## Rb2InSbWO7 (space group Pc, no. 7)
ML-hybrid DFT (HSE06) results
estimated band gap Eg: 4.1 eV

## NaY(BH4)4 (sodium yttrium borohydride) (space group C2/m, no. 12)
ML-hybrid DFT (HSE06) results
estimated band gap Eg: 7.2 eV

## CuFr3S5 (space group P1, no. 1)
an ML model of an optimally tuned hybrid with spin-orbit coupling results
estimated band gap Eg: 3.3 eV

## Cs3RbTl2H6 (space group Ccc2)
ML-hybrid DFT (HSE06) results
estimated band gap Eg: 2.0 eV

## BaSe2F10 (space group C2/c)
ML-hybrid DFT (HSE06) results
estimated band gap Eg: 6.5 eV

## NdPO4 (neodymium phosphate) (space group I4_1/a, no. 88)
ML-hybrid DFT (HSE06) results
remark: 4f levels left out
estimated band gap Eg: 7.3 eV

## Sr3Mg3Te2O12 (space group Ia-3d)
ML-hybrid DFT (HSE06) results
estimated band gap Eg: 4.8 eV

## La3Bi2Rh3O12 (space group C2/m, no. 12)
ML-DD-r2SCANH with spin-orbit coupling results
estimated band gap Eg: 1.9 eV

## Cu2CdSe4 (space group P2/c)
ML-hybrid DFT (HSE06) results
estimated band gap Eg: 0.0 eV

## Li8Cd16Al7SbS32 (space group I-42m, no. 121)
ML-HSEsol results
estimated band gap Eg: 2.0 eV

## Cs2RbLuF6 (space group Fm-3m, no. 225)
ML-hybrid DFT (HSE06) results
estimated band gap Eg: 8.0 eV

## AgZn18W17P36 (space group P-6m2, no. 187)
ML-hybrid DFT (HSE06) results
estimated band gap Eg: 0.0 eV

## CaNiPt3O8 (space group R-3m, no. 166)
ML-hybrid DFT (HSE06) results
estimated band gap Eg: 3.4 eV

## Na3HTe (space group P6_3/mmc, no. 194)
ML-hybrid DFT (HSE06) results
estimated band gap Eg: 3.4 eV

## Sr5Re2O12 (space group I4mm, no. 107)
ML-hybrid DFT (HSE06) results
estimated band gap Eg: 2.8 eV

## Zr3S4 (space group Cmmm)
ML-hybrid DFT (HSE06) results
estimated band gap Eg: 0.0 eV